Estimates, from a fitted model

Columns: ML-estimated a-axis lattice constant [nm]; ML-estimated thermal conductivity [W m⁻¹ K⁻¹]
Gd0.74Ce0.26Ni3 (R-3m) = 0.5024 10
La<sub>3</sub>Pt<sub>2</sub>B<sub>2</sub>N<sub>3</sub> (I4/mmm, #139) = 0.3895 11
SnAsAu<sub>4</sub> (F-43m, #216) = 0.652 16
Nb₄MnC₃ (No. 194) = 0.3248 24
PrDy<sub>0.9025</sub>Tb<sub>0.0475</sub>Sb (I4/mmm, #139) = 0.4561 5.8
InCo<sub>3</sub>H<sub>2</sub> (P6/mmm, #191) = 0.4412 16
SmSi3Cu (I4mm) = 0.4110 25
ZrCo<sub>0.79</sub>Rh<sub>0.21</sub>Sb (F-43m, #216) = 0.631 12
CaHF (P4/nmm) = 0.4013 4.8
CsNa2Ge17 (Fd-3m) = 1.458 8
Nb5Si2Ga (I4/mcm) = 0.812 18
Rb<sub>2</sub>MoCl<sub>6</sub> (Fm-3m, #225) = 0.984 1.0
BaTi<sub>0.4</sub>Mn<sub>0.6</sub>O<sub>3</sub> (R-3m, #166) = 0.5652 2.0
Cu2CoGeSe4 (I-42m) = 0.5596 2.7
Dy<sub>4</sub>FeSe<sub>6</sub>O (P6<sub>3</sub>mc, #186) = 0.880 1.2
Cd<sub>0.9</sub>Al<sub>0.1</sub>Cr<sub>2</sub>Se<sub>3.93</sub> (Fd-3m, #227) = 1.106 2.8
Cu3As0.61Sb0.39S4 (I-42m) = 0.5471 2.6
Ti<sub>0.8</sub>V<sub>0.2</sub>S (P6<sub>3</sub>/mmc, #194) = 0.3686 4.4
Ba0.95Sr0.05YFeCuO4.95 (P4mm) = 0.3870 4.2
Sm<sub>2</sub>ScGa<sub>4</sub>Ge<sub>2</sub> (I4/mmm, #139) = 0.5407 15
TaCo<sub>2</sub>Ni (R-3m, #166) = 0.4356 21
Sc<sub>3</sub>AlB (Pm-3m, #221) = 0.4417 17
Ca<sub>3.32</sub>La<sub>0.68</sub>Bi<sub>3</sub> (I-43d, #220) = 0.979 1.0
Zr<sub>0.08</sub>Ta<sub>0.92</sub>C<sub>0.87</sub> (Fm-3m, #225) = 0.4860 33